Machine-learning estimates, not calculations

Within estimated r2SCAN+rVV10, cubic CoSi2(111) on a trigonal Ge2Sb2Te5(0001) substrate (remark: this method failed a lab check: work of separation) is found to have a W_sep of 0.54 J m⁻².
Within estimated r2SCAN+rVV10, cubic TaC(100) on a monoclinic ZrO2(110) substrate (remark: this method failed a lab check: work of separation) is found to have a W_sep of 1.29 J m⁻².
tetragonal Ta2Ni(101) on a trigonal Ti6O(10-10) substrate was studied in estimated r2SCAN+rVV10, where its W_sep equals 4.7 J m⁻².
Within estimated r2SCAN+rVV10, bcc Li(110) on a hexagonal Be(0001) substrate is found to have a W_sep of 2.05 J m⁻².
Within estimated r2SCAN+rVV10, orthorhombic BaPd(010) on a rock-salt LiI(111) substrate (remark: this method failed a lab check: work of separation) is found to have a W_sep of 0.58 J m⁻².
tetragonal PdHg(101) on an orthorhombic Sr3P4(010) substrate was studied in estimated r2SCAN+rVV10 (remark: this method failed a lab check: work of separation), where its W_sep equals 1.09 J m⁻².
Within estimated r2SCAN+rVV10, cubic YIr2(111) on a hexagonal Re(10-10) substrate is found to have a W_sep of 4.62 J m⁻².
Within estimated r2SCAN+rVV10, Cu3Au-type PaIr3(100) on a monoclinic BiS2(10-1) substrate (remark: this method failed a lab check: work of separation) is found to have a W_sep of 3.24 J m⁻².
Pm-3n Mo3Ga(110) on P3121 AlAsO4(01-12) was studied in estimated r2SCAN+rVV10 (remark: this method failed a lab check: work of separation), where its W_sep equals 2.64 J m⁻².
Within estimated r2SCAN+rVV10, tetragonal Zr5Te4(110) on a fluorite-type PtIn2(110) substrate is found to have a W_sep of 1.21 J m⁻².
rhombohedral Zr3O(0001) on a tetragonal Ba2SnO4(001) substrate was studied in estimated r2SCAN+rVV10 (remark: this method failed a lab check: work of separation), where its W_sep equals 1.23 J m⁻².
Within estimated r2SCAN+rVV10, B20 PdGa(110) on a monoclinic Ni3Sn4(001) substrate is found to have a W_sep of 2.08 J m⁻².
orthorhombic Nb2C(201) on a hexagonal GaS(0001) substrate was studied in estimated r2SCAN+rVV10 (remark: this method failed a lab check: work of separation), where its W_sep equals 1.37 J m⁻².
Within estimated r2SCAN+rVV10, hexagonal WN(0001) on a monoclinic HfO2(10-1) substrate (remark: this method failed a lab check: work of separation) is found to have a W_sep of 2.29 J m⁻².
Within estimated r2SCAN+rVV10, tetragonal TiSb2(112) on a cubic ZnS(110) substrate (remark: this method failed a lab check: work of separation) is found to have a W_sep of 0.97 J m⁻².
Pm-3m NiAl(111) on P21/m TaSe3(001) was studied in estimated r2SCAN+rVV10, where its W_sep equals 1.63 J m⁻².
Within estimated r2SCAN+rVV10, cubic TiW(110) [bcc (110)] on a hexagonal Zr5Ge3(10-10) substrate is found to have a W_sep of 4.38 J m⁻².
Within estimated r2SCAN+rVV10, hexagonal PtSb(10-11) on a hexagonal PdTe(10-11) substrate is found to have a W_sep of 1.78 J m⁻².
cubic MnO(100) on a tetragonal CsN3(112) substrate was studied in estimated r2SCAN+rVV10, where its W_sep equals 0.62 J m⁻².
α-CdP2(100) on an antiperovskite Sr3BiN(100) substrate was studied in estimated r2SCAN+rVV10, where its W_sep equals 1.17 J m⁻².
hexagonal Sr(10-10) on a cubic ThN(111) substrate was studied in estimated r2SCAN+rVV10, where its W_sep equals 1.54 J m⁻².
orthorhombic Sc2S3(001) on a cubic RbI(110) substrate was studied in estimated r2SCAN+rVV10, where its W_sep equals 0.55 J m⁻².
Fm-3m Rh(100) on P63/mmc Nb4AlC3(0001) was studied in estimated r2SCAN+rVV10, where its W_sep equals 6.15 J m⁻².
Within estimated r2SCAN+rVV10, hexagonal SrPd5(0001) on a hexagonal Nb2AlC(0001) substrate is found to have a W_sep of 5.42 J m⁻².
Within estimated r2SCAN+rVV10, tetragonal KrF2(101) on a cubic Si(100) substrate is found to have a W_sep of 9.42 J m⁻².
Within estimated r2SCAN+rVV10, Fm-3m LaSb(100) on P6/mmm ZrB2(0001) is found to have a W_sep of 2.26 J m⁻².
cubic BaO(100) on an orthorhombic KO(110) substrate was studied in estimated r2SCAN+rVV10, where its W_sep equals 0.42 J m⁻².
the ZrO2(100) (polar orthorhombic hafnia type)/Ba(110) interface was studied in estimated r2SCAN+rVV10 (remark: this method failed a lab check: a work of adhesion's change between two substrates), where its W_sep equals 1.4 J m⁻².
cubic ScPt3(110) on a monoclinic BiO2(100) substrate was studied in estimated r2SCAN+rVV10 (remark: this method failed a lab check: work of separation), where its W_sep equals 3.15 J m⁻².
L12 ScRh3(100) on a hexagonal ScB2(11-20) substrate was studied in estimated r2SCAN+rVV10, where its W_sep equals 4.88 J m⁻².
Fm-3m Cu(111) on P6/mmm YGa2(10-11) was studied in estimated r2SCAN+rVV10, where its W_sep equals 2.55 J m⁻².
Within estimated r2SCAN+rVV10, tetragonal NbAs(001) on a β-WP2(021) substrate is found to have a W_sep of 3.73 J m⁻².